Estimates from a network trained on simulations for real and hypothetical materials (not first-principles results).

ML-r2SCAN gives the 4H-SiC (000-1)/V<sub>3</sub>Ir interface a γ<sub>int</sub> of 2.07 J m-2.

ML-r2SCAN+rVV10 with HSE06 band edges predicts that Ir (100) on an YPO<sub>4</sub> (110) substrate (remark: this method failed a lab check) has a barrier height Φ<sub>Bn</sub> of 3.69 eV.

ML-r2SCAN+rVV10 predicts that amorphous Sn75Ti25 oxide (remark: a learned potential made the glass) has an energy of formation of -2.13 eV per atom.

ML-RPBE gives the (100) surface of tetragonal nickel polonide (P4/nmm) an E<sub>ads</sub> of CO (RPBE) of -0.70 eV.

ML-r2SCAN predicts that the (11-20) surface of rhombohedral Ca<sub>3</sub>NiSi<sub>6</sub> (R3m) has an E<sub>surf</sub> of 0.97 J m-2.

ML-r2SCAN gives DyIn2NiPd5Pt (Imma) a shear modulus of elasticity of 51 GPa.

ML-r2SCAN+rVV10 with HSE06 band edges gives a film of LuTaO<sub>4</sub> (11-1) on InNbO<sub>4</sub> (11-1) a valence-band offset (LuTaO<sub>4</sub> minus InNbO<sub>4</sub>) of 0.14 eV.

ML-r2SCAN predicts that Mn2N (Pm) has an estimated bandgap energy of 0.00 eV.